Output of a DFT surrogate for materials that may not exist

Calculations on CaSe(100) grown on PtP2(110) with ML-r2SCAN+rVV10 with HSE06 band edges yield a valence-band edge of the film above that of the substrate of -0.52 eV.

With ML-r2SCAN+rVV10 with HSE06 band edges, we obtain for R3m BaTiO3(11-20) on Pbcn AlTaO4(001), fit 3 a valence-band edge of the film above that of the substrate of 0.07 eV.

Calculations on HgI2(001) grown on KHoS2(0001) with ML-r2SCAN+rVV10 with HSE06 band edges (remark: 4f levels left out) yield a valence-band edge of the film above that of the substrate of -1.65 eV.

With ML-r2SCAN+rVV10 with HSE06 band edges, we obtain for PtAs2(110) grown on AgGaSe2(110) a valence-band edge of the film above that of the substrate of 0.41 eV.

Calculations on Pm-3m K3OI(110) on P2/c InNbO4(110) with ML-r2SCAN+rVV10 with HSE06 band edges yield a valence-band edge of the film above that of the substrate of 3.51 eV.

With ML-r2SCAN+rVV10 with HSE06 band edges, we obtain for Cs2O(0001) grown on CaO(100) a valence-band edge of the film above that of the substrate of 2.88 eV.

With ML-r2SCAN+rVV10 with HSE06 band edges, we obtain for BaSnO3(100) grown on B(01-12), lattice match 2 a valence-band edge of the film above that of the substrate of -2.91 eV.

Calculations on AlSb(100) grown on GeAsSe(001) with ML-r2SCAN+rVV10 with HSE06 band edges yield a valence-band edge of the film above that of the substrate of 1.34 eV.